Estimated by a model fitted to DFT

1. monoclinic ZrO2 (space group P21/c), Ba on Zr's site next to Mg on Zr's site: ML-estimated DFT-HSE06 pair binding energy (neutral defects, positive means attraction) 1.62 eV
2. α-BeO, Cl-Br pair (Cl_i–Br_O): ML-estimated DFT-HSE06 (remark: shallow levels aren't counted) E(2+/+) - E_VBM 4.22 eV